ML estimates for possibly hypothetical materials (not calculations)

monoclinic O5PtZn4 (P2/m, #10) was studied in ML-r2SCAN, where its ΔE_f equals -1.34 eV atom⁻¹.